Estimated by a model fitted to DFT

crystal; functional; remark; ideal work of separation [J/m2]
Im-3m Ir3Ge7 (100) deposited on I-42m Cu2CdSnTe4 (001); ML-r²SCAN+rVV10; this method failed a lab check: work of separation; 1.1
P6_422 tantalum disilicide (0001) deposited on F-43m aluminum arsenide (100); ML-r²SCAN+rVV10; this method failed a lab check: work of separation; 2
P4/mmm FePt(001) on I41/a AgTcO4(001); ML-r²SCAN+rVV10; this method failed a lab check: work of separation; 2.2
P4/mmm titanium aluminide (110) deposited on F-43m gallium antimonide (110); ML-r²SCAN+rVV10; this method failed a lab check: work of separation; 1.7
P6_3/mmc Zr2InN (10-10) deposited on Pm-3m LuPd (110); ML-r²SCAN+rVV10; -; 2
Pm-3m YbIn (100) deposited on Cmcm nickel monoboride (010); ML-r²SCAN+rVV10; -; 2.5
Cmcm zirconium digermanide (021) deposited on Fm-3m aluminum (111); ML-r²SCAN+rVV10; -; 1.7
P6_3/mmc technetium (0001) deposited on P6_3/mmc beryllium (10-11); ML-r²SCAN+rVV10; -; 4.5
Cmcm tantalum monoboride (010) deposited on R-3m calcium cyanamide (11-20); ML-r²SCAN+rVV10; this method failed a lab check: work of separation; 1.8
I-42m Cu2CdGeTe4 (110) deposited on Fm-3m barium fluoride (110); ML-r²SCAN+rVV10; -; 0.4
Pm-3m LiTl (100) deposited on I4_1/amd tin (100); ML-r²SCAN+rVV10; -; 1.2
P63/mmc Hf2S(10-12) on Pnma BiF3(010); ML-r²SCAN+rVV10; this method failed a lab check: work of separation; 2.6
F-43m silicon carbide (110) deposited on P4_2/mnm iron trigallide (101); ML-r²SCAN+rVV10; -; 3
P-6m2 niobium nitride (10-11) deposited on P6_3/mmc nickel antimonide (10-10); ML-r²SCAN+rVV10; -; 2.5
C2/m Pt3Si (11-1) deposited on P2_12_12_1 rubidium pentasulfide (001); ML-r²SCAN+rVV10; this method failed a lab check: work of separation; 1.2
Fm-3m sodium selenide (110) deposited on P4_2/mnm tin dioxide (100); ML-r²SCAN+rVV10; -; 1